Within ML-r2SCAN+rVV10, LiPaN2 (Pna2_1) is found to have an estimated band gap of 2.32 eV.

Rb3Nd3YBiTe12Se3 (P-1) was studied in ML-r2SCAN+rVV10 (remark: 4f levels left out), where its estimated band gap equals 0.90 eV.

Ba2Mn2(P2O7)F2 (Pbcn) was studied in ML-r2SCAN+U, where its estimated band gap equals 4.11 eV.

Zn3NiO4 (Pm-3m) was studied in ML-DFT-r2SCAN, where its estimated band gap equals 1.18 eV.